Estimates, from a fitted model

# ML-estimated electrical resistivity [μΩ cm]
Bi2 Fe1 Ni6 (P-62m) | 76
CoS0.708Te1.062 | 100
Cr1 Ga1 Rh2 (Fm-3m) | 65
Os1 P1 | 98
CePtIn3.5Zn0.5 | 40.6
Ce2.92La0.08InO0.87 | 69
PrAl0.61Si1.39 | 58
SmPt2Al2 | 36.4